# Approximate values from a learned model for possibly hypothetical materials

| crystal | theory | remark | result |
|---|---|---|---|
| In<sub>0.25</sub>Ga<sub>0.75</sub>As<sub>0.125</sub>P<sub>0.875</sub>/Al<sub>0.6875</sub>Ga<sub>0.3125</sub>As<sub>0.6875</sub>Sb<sub>0.3125</sub> heterojunction grown on GaAs(001) | ML-HSE06 + spin-orbit coupling | this method failed a lab check | barrier height for holes going from In<sub>0.25</sub>Ga<sub>0.75</sub>As<sub>0.125</sub>P<sub>0.875</sub> to Al<sub>0.6875</sub>Ga<sub>0.3125</sub>As<sub>0.6875</sub>Sb<sub>0.3125</sub> -0.52 eV |
| GaP0.75Sb0.25/In0.5Al0.5As0.5P0.5 on InP(001) | ML-HSE06 + spin-orbit coupling | this method failed a lab check | barrier height for holes going from GaP<sub>0.75</sub>Sb<sub>0.25</sub> to In<sub>0.5</sub>Al<sub>0.5</sub>As<sub>0.5</sub>P<sub>0.5</sub> 0.63 eV |
| Al0.9375Ga0.0625As/Al0.25Ga0.75As on GaAs(001) | ML-HSE06 + spin-orbit coupling | this method failed a lab check | barrier height for holes going from Al<sub>0.9375</sub>Ga<sub>0.0625</sub>As to Al<sub>0.25</sub>Ga<sub>0.75</sub>As -0.41 eV |
| Ga<sub>0.0625</sub>Al<sub>0.9375</sub>As/Al<sub>0.875</sub>In<sub>0.125</sub>As heterojunction grown on GaAs(001) | ML-HSE06 + spin-orbit coupling | this method failed a lab check | barrier height for holes going from Al<sub>0.9375</sub>Ga<sub>0.0625</sub>As to In<sub>0.125</sub>Al<sub>0.875</sub>As -0.10 eV |